These calculated values have been blurred a little, so none is exact

When a S atom occupying an O lattice site next to an In atom occupying a Hf lattice site in baddeleyite-type hafnium oxide is calculated with approximate HSE06 hybrid DFT (remark: a level of In_Hf–S_O may be missing), the binding energy (positive if they attract) (In_Hf(-1) + S_O(+2) → In_Hf–S_O(+1)) is 0.77 eV.